Values estimated by a neural network (not calculations):

Within ML-r2SCAN, KHF2 (potassium bifluoride) (space group R-3m) is found to have an average ħω_LO of 61.2 meV. BaMg2As2 (space group P-3m1) was studied in ML-r2SCAN+rVV10 and r2SCAN, where its average ħω_LO equals 27.1 meV. Within ML-r2SCAN+rVV10 and r2SCAN, ZnSnP2 (zinc tin phosphide) (space group I-42d) is found to have an average ħω_LO of 41.0 meV. magnesium zinc indium sulfide (Mg3Zn9In4S18) (space group Pmc21) was studied in ML-r2SCAN, where its average ħω_LO equals 38.5 meV. Within ML-r2SCAN, In6TaIrS8 (space group P-4m2) is found to have an average ħω_LO of 22.8 meV. Y6Mg2Sn2Hg2Se3S14 (space group P2) was studied in ML-r2SCAN, where its average ħω_LO equals 29.2 meV. Within ML-r2SCAN+rVV10 and r2SCAN, yttrium platinum selenide (Y2PtSe4) (space group P212121) is found to have an average ħω_LO of 19.9 meV. Zn8Co15ScS32 (space group R-3m) was studied in ML-r2SCAN+rVV10 and r2SCAN, where its average ħω_LO equals 33.3 meV. C6H6IN (space group P32) was studied in ML-r2SCAN+rVV10 and r2SCAN, where its average ħω_LO equals 31.2 meV. Within ML-r2SCAN+rVV10 and r2SCAN, Rb2ZrCl6 (rubidium hexachlorozirconate) (space group Fm-3m) is found to have an average ħω_LO of 22.6 meV. lithium tungsten oxide (Li6WO6) (space group Cm) was studied in ML-r2SCAN, where its average ħω_LO equals 81.4 meV. indium bismuth telluride (InBiTe3) (space group Pnma) was studied in ML-r2SCAN+rVV10 and r2SCAN, where its average ħω_LO equals 12.6 meV. Within ML-r2SCAN, francium rubidium gallium hydride (FrRb2Ga3H12) (space group P4/nmm) is found to have an average ħω_LO of 36.3 meV. AlGa3Si2As2 (space group R-3) was studied in ML-r2SCAN+rVV10 and r2SCAN, where its average ħω_LO equals 35.5 meV. Within ML-r2SCAN+rVV10 and r2SCAN, SrCuScTeS2 (space group Cmcm) is found to have an average ħω_LO of 30.6 meV. Ca6P3N (space group R-3) was studied in ML-r2SCAN+rVV10 and r2SCAN, where its average ħω_LO equals 43.5 meV. Within ML-r2SCAN, Bi2(SeO4)(TeO3)2 (space group C2/c) is found to have an average ħω_LO of 42.3 meV. Within ML-r2SCAN, SrZn2Ga2P4 (space group Cm) is found to have an average ħω_LO of 30.8 meV. Sc2Pt2GaBi intermetallic (space group I-42d) was studied in ML-r2SCAN, where its average ħω_LO equals 23.4 meV. Within ML-r2SCAN+rVV10 and r2SCAN, barium calcium selenide (BaCa2Se3) (space group P-3m1) is found to have an average ħω_LO of 28.5 meV. LiGaAs2O7 (space group C2) was studied in ML-r2SCAN, where its average ħω_LO equals 59.8 meV. Within ML-r2SCAN+rVV10 and r2SCAN, BeGe2P2 (space group C2) is found to have an average ħω_LO of 45.5 meV. Ag6Mo10O33 (space group P-1) was studied in ML-r2SCAN, where its average ħω_LO equals 43.4 meV. Within ML-r2SCAN+rVV10 and r2SCAN, CsCdSbAs2 (space group R3) is found to have an average ħω_LO of 14.9 meV.